Machine-learning estimates, not calculations

## β-Ga2O3, extra Na atom between lattice sites in the first coordination shell of the O interstitial
estimated HSE06 results
remark: shallow levels aren't counted
transition level above valence band (+2/+1): 0.99 eV

## Hf0.5Zr0.5O2 in hafnia's polar orthorhombic form, with Hf and Zr in alternate (001) planes, nearest-neighbour configuration of one Si atom in place of a host Hf atom and Na occupying one Zr site
surrogate HSE06 results
remark: shallow levels aren't counted
transition level above valence band (-1/-3): 1.82 eV

## monoclinic HfO2 (P21/c), Ti on Hf's site next to interstitial Na
estimated HSE06 results
remark: shallow levels aren't counted
thermodynamic charge transition level (0/-1) from the valence band: 4.94 eV

## orthorhombic Si2N2O, Fe_Si-F_i complex
ML-HSE06 results
remark: shallow levels aren't counted
transition level above valence band (-1/-2): 2.51 eV

## zinc-blende SiGe, nearest-neighbour configuration of Bi at a site normally held by Si and a single O interstitial, an ordered alloy
ML-HSE06 results
remark: shallow levels aren't counted
thermodynamic +1/-1 level above the valence band: 1.03 eV

## silicon, complex of an extra, interstitial Cr atom and a H interstitial
ML-estimated HSE06 results
remark: shallow levels aren't counted
+1/0 ionization level above the VBM: 0.24 eV

## zinc-blende BAs, P on B's site next to interstitial O
ML-HSE06 results
remark: shallow levels aren't counted
ε(+1/0) − E_V: 1.15 eV

## beta-Si3N4, Y_Si substitution paired with a V_N vacancy
ML-HSE06 results
remark: shallow levels aren't counted
transition level for 0/-1 relative to the VBM: 3.33 eV

## 4H-SiC (P6₃mc), defect pair of a vanadium substitutional on Si and a Sn substitutional on C
ML-predicted HSE06 results
remark: shallow levels aren't counted
transition level above valence band (+1/0): 1.43 eV

## bixbyite In2O3, Ge at an In site beside a Ca atom occupying an In site
ML-estimated HSE06 results
remark: shallow levels aren't counted
transition level above valence band (+1/0): 0.47 eV

## wurtzite ZnO (P63mc), Ba on Zn's site next to S on O's site
ML-predicted HSE06 results
remark: shallow levels aren't counted
ε(+2/0) above the valence band maximum: 0.44 eV

## 2H-WSe2, substitutional Mo on the W site in the first coordination shell of Be occupying one W site
estimated HSE06 results
remark: shallow levels aren't counted
-1/-2 thermodynamic level (from VBM): 0.66 eV

## α-quartz GeO2 (P3121), vacancy of Ge next to interstitial Be
estimated HSE06 results
remark: shallow levels aren't counted
transition level above valence band (+2/+1): 1.08 eV

## wurtzite AlN (P63mc), P-on-N substitution paired with a single Ni interstitial at nearest-neighbour distance
ML-HSE06 results
remark: shallow levels aren't counted
(+1/0) level measured from the valence band maximum: 2.69 eV

## zinc-blende GaAs, Nb_Ga substitution next to tellurium on the arsenic site
ML-estimated HSE06 results
remark: shallow levels aren't counted
ε(+2/+1) referenced to the valence band edge: 0.2 eV

## monoclinic ZrO2, O vacancy next to an extra, interstitial F atom
ML-estimated HSE06 results
remark: shallow levels aren't counted
ε(0/-1) above the valence band maximum: 4.38 eV

## α-Al2O3, complex of fluorine at an oxygen site and rhenium at an aluminum site
surrogate HSE06 results
remark: shallow levels aren't counted
+2/+1 ionization level above the VBM: 4.07 eV

## crystalline InGaZnO4, with Ga and Zn ordered in rows, B on In's site next to interstitial F
surrogate HSE06 results
remark: shallow levels aren't counted
0/-1 level relative to the VBM: 1.42 eV

## alpha-tin(II) oxide, pair made of a vacancy on the oxygen sublattice and a vanadium interstitial
ML-predicted HSE06 results
remark: shallow levels aren't counted
(2+/+) thermodynamic transition level above the valence band edge: 0.54 eV

## 2H-MoS2 (P63/mmc), N_i interstitial beside yttrium substituting for molybdenum
ML-estimated HSE06 results
remark: shallow levels aren't counted
ε(0/-1) − E_V: 0.55 eV

## bixbyite Y2O3, Ti on the Y sublattice next to interstitial Li
surrogate HSE06 results
remark: shallow levels aren't counted
transition level above valence band (+2/+1): 3.51 eV

## rock-salt MgO, S on the O site beside Na at a Mg site
surrogate HSE06 results
remark: shallow levels aren't counted
(+5/+3) level measured from the valence band maximum: 0.01 eV

## wurtzite GaN, extra, interstitial carbon atom beside a nitrogen vacancy
estimated HSE06 results
remark: shallow levels aren't counted
E(+1/0) − E_VBM: 2.32 eV

## zinc-blende GaP (F-43m), first-neighbour pair formed by the Si_Ga substitutional defect and one Mo atom in place of a host Ga atom
ML-estimated HSE06 results
remark: shallow levels aren't counted
+1/0 charge-state transition energy above the VBM: 1.38 eV

## low quartz (SiO2), complex of a F_O substitution and an extra, interstitial N atom
ML-HSE06 results
remark: shallow levels aren't counted
transition level above valence band (+3/+2): 0.09 eV

## diamond, Cl interstitial beside Te on the C site
ML-predicted HSE06 results
remark: shallow levels aren't counted
+1/0 thermodynamic level (from VBM): 3.76 eV

## anatase TiO2, Si on Ti's site next to Te on O's site
ML-estimated HSE06 results
remark: shallow levels aren't counted
ε(+2/0) − E_V: 2.16 eV

## hexagonal La2O3, Hf replacing a La atom next to a Co interstitial
surrogate HSE06 results
remark: shallow levels aren't counted
thermodynamic charge transition level (-1/-2) from the valence band: 4.96 eV

## C-type Sc2O3, Al_Sc-As_O complex
ML-HSE06 results
remark: shallow levels aren't counted
+1/0 level, VBM-referenced: 2.74 eV